Estimated by a model fitted to DFT

SiC (space group No. 186), migration of the F_Si–V_Si pair, 4H, 1+ charge state by ML-estimated r2SCAN meta-GGA -> migration barrier 5.8 eV
titanium oxide (TiO₂) (space group No. 141), Sn hopping between interstitial positions, anatase, 2+ charge state by ML-estimated HSE06 hybrid DFT -> migration barrier 1.19 eV
GaSb (space group F-43m), Sr migration by the vacancy mechanism, zinc-blende, on Ga's site, paired with a vacancy of Ga, charge -2 by ML-predicted r2SCAN meta-GGA -> migration barrier 2.26 eV
AlN (space group P63mc), Fe migration by the interstitial mechanism, wurtzite, charge +1 by ML-predicted HSE06 hybrid DFT -> migration barrier 1.29 eV
scandium oxide (Sc₂O₃) (space group No. 206), Mn hopping between interstitial positions, bixbyite, 3+ charge state by surrogate HSE06 hybrid DFT -> migration barrier 1.29 eV
BeO (space group P63mc), Fe migration by the interstitial mechanism, wurtzite, charge +3 by ML-predicted HSE06 hybrid DFT -> migration barrier 1.79 eV
indium oxide (In₂O₃) (space group No. 206), Pd hopping between interstitial positions, bixbyite, 3+ charge state by ML-r2SCAN meta-GGA -> migration barrier 1.32 eV
aluminum oxide (Al₂O₃) (space group No. 167), Fe hopping between interstitial positions, corundum, neutral charge state by surrogate r2SCAN meta-GGA -> migration barrier 2.17 eV
C (space group Fd-3m), S migration by the interstitial mechanism, diamond-cubic, charge -2 by ML-estimated r2SCAN meta-GGA -> migration barrier 4.03 eV
copper oxide (Cu₂O) (space group No. 224), Fe hopping between interstitial positions, cuprite, 3+ charge state by ML-HSE06 hybrid DFT -> migration barrier 0.57 eV
SnO (space group P4/nmm), C migration by the interstitial mechanism, tetragonal, charge +4 by estimated r2SCAN meta-GGA -> migration barrier 1.05 eV
Si (space group Fd-3m), Cu migration by the interstitial mechanism, diamond-cubic, charge +2 by ML-r2SCAN meta-GGA -> migration barrier 0.28 eV
zinc telluride (ZnTe), migration of the Cu_Zn–V_Zn pair, 3- charge state by ML-predicted r2SCAN meta-GGA -> migration barrier 1.31 eV
gallium oxide (Ga₂O₃) (space group No. 12), Ba hopping between interstitial positions, β-phase, 2+ charge state by ML-estimated r2SCAN meta-GGA -> migration barrier 1.13 eV
zirconium oxide (ZrO₂) (space group No. 137), Au hopping between interstitial positions, tetragonal, 3+ charge state by ML-estimated HSE06 hybrid DFT -> migration barrier 2.27 eV
SnO2 (space group P42/mnm), Mn migration by the interstitial mechanism, rutile, charge +1 by estimated r2SCAN meta-GGA -> migration barrier 0.45 eV
strontium titanium oxide (SrTiO₃) (space group No. 140), Ga hopping between interstitial positions, tetragonal, 1+ charge state by ML-r2SCAN meta-GGA -> migration barrier 0.96 eV
tantalum nitride (TaN) (space group No. 187), migration of the Ca_N–V_N pair, WC-type by ML-r2SCAN meta-GGA -> migration barrier 4.26 eV
Ag, migration of the O_Ag–V_Ag pair by surrogate r2SCAN meta-GGA -> migration barrier 0.49 eV
Si₂N₂O (space group No. 36), migration of the Te_N–V_N pair, orthorhombic, neutral charge state by ML-estimated HSE06 hybrid DFT -> migration barrier 4.86 eV
tantalum carbide (TaC) (space group No. 225), migration of the In_C–V_C pair, rock-salt by ML-predicted r2SCAN meta-GGA -> migration barrier 4.78 eV
zinc selenide (ZnSe), P hopping between interstitial positions, 1- charge state by ML-estimated r2SCAN meta-GGA -> migration barrier 0.84 eV
indium gallium arsenide (InGaAs₂) (space group No. 115), Ru hopping between interstitial positions, ordered zinc-blende, 3+ charge state by ML-predicted r2SCAN meta-GGA -> migration barrier 1.08 eV
yttrium fluoride (YF₃) (space group No. 62), Sb hopping between interstitial positions, orthorhombic, 3+ charge state by estimated HSE06 hybrid DFT -> migration barrier 1.65 eV